Estimates for ideal, clean interfaces

Crystal & Functional & Remark & Work of separation [J/m²] \\
\hline
K$_{3}$Bi(0001) covered by ZnTe(110) & estimated r²SCAN+rVV10 & - & 0.3 \\
Ti$_{2}$C(111) covered by Na(110) & estimated r²SCAN+rVV10 & - & 1.34 \\
Bi$_{2}$O$_{2}$S(011) covered by YCuS$_{2}$(100) & estimated r²SCAN+rVV10 & - & 1.02 \\
orthorhombic CsPbBr$_{3}$(010) covered by CaCd$_{2}$As$_{2}$(0001) & estimated r²SCAN+rVV10 & - & 0.58 \\
InTe(111) covered by body-centered cubic W(111) & estimated r²SCAN+rVV10 & - & 2.75 \\
Pm-3n Nb3Sn(110) on F-43m CdSe(110) & estimated r²SCAN+rVV10 & this method failed a lab check: work of separation & 2.34 \\
Ir(111) on Ti-ended Ti3SiC2(0001) (312 MAX structure) & estimated r²SCAN+rVV10 & this method has passed no lab check, and failed one on pairs that react & 6.11 \\
TiGa$_{3}$(001) covered by Pt(111) & estimated r²SCAN+rVV10 & - & 4.45 \\
YNiBi(100) covered by Rh(111) & estimated r²SCAN+rVV10 & this method failed a lab check: work of separation & 2.96 \\
C2/m Ni3Sn4(100) on Fm-3m VN(100) & estimated r²SCAN+rVV10 & - & 1.95 \\
Fm-3m YN(100) on Pbcn MgNb2O6(010) & estimated r²SCAN+rVV10 & - & 1.71 \\
KZnF$_{3}$(100) covered by CaAg(001) & estimated r²SCAN+rVV10 & this method failed a lab check: work of separation & 1.4 \\